# ML estimates (not simulated directly)

[ML-r2SCAN with hybrid band edges] a-Ge₀.₆Tb₀.₄O₁.₈/monolayer WS₂ heterojunction (remark: a learned potential made the glass; this method failed a lab check; 4f levels left out): electron barrier = 1.11 eV
[ML-r2SCAN with hybrid band edges] a-Al₀.₆Sc₀.₄O₁.₅/Ge heterojunction (remark: a learned potential made the glass; this method failed a lab check): electron barrier = 2.90 eV
[ML-r2SCAN with hybrid band edges] a-Ti₀.₉B₀.₁O₁.₉₅/InP heterojunction (remark: a learned potential made the glass; this method failed a lab check): electron barrier = 1.27 eV
[ML-r2SCAN with hybrid band edges] a-Mg₀.₆Hf₀.₄O₁.₄/GaN heterojunction (remark: a learned potential made the glass; this method failed a lab check): electron barrier = 1.58 eV